Estimates for ideal, clean interfaces

| Formula | Method | Remark | Work of separation [J/m²] |
|---|---|---|---|
| Sc(0001)/CaMoO4(112) interface | ML-estimated r²SCAN+rVV10 | this method failed a lab check: a work of adhesion's change between two substrates | 2.9 |
| I4/m Ti5Se4(110) on P63/mmc Tm(10-10) | ML-estimated r²SCAN+rVV10 | - | 1.9 |
| Nb3B2(100) with a Pt3Si(110) overlayer | ML-estimated r²SCAN+rVV10 | - | 4.4 |
| R-3m HgIn(10-14) on I4/mmm NbGa3(101) | ML-estimated r²SCAN+rVV10 | - | 1.9 |
| Fm-3m TiC(100) on P212121 Rb2S5(001) | ML-estimated r²SCAN+rVV10 | this method failed a lab check: work of separation | 0.6 |
| SiC(110) (F-43m) with a RuAl(100) overlayer | ML-estimated r²SCAN+rVV10 | this method failed a lab check: work of separation | 5.1 |
| Co2MnAl(111) with a SrSn(010) overlayer | ML-estimated r²SCAN+rVV10 | - | 1.9 |
| Fe(110) on TaN(110) (rock salt structure) | ML-estimated r²SCAN+rVV10 | this method has passed no lab check, and failed one on pairs that react | 4.2 |
| La(001)/NbSi2(0001) interface | ML-estimated r²SCAN+rVV10 | this method has passed no lab check, and failed one on pairs that react | 2.6 |
| K(110)/NiGe(111) interface | ML-estimated r²SCAN+rVV10 | this method has passed no lab check, and failed one on pairs that react | 1.2 |
| K3As(0001) with a VH2(111) overlayer | ML-estimated r²SCAN+rVV10 | this method failed a lab check: work of separation | 0.6 |
| Pm-3m TaIr3(111) on Fm-3m SrTe(100) | ML-estimated r²SCAN+rVV10 | this method failed a lab check: work of separation | 1.4 |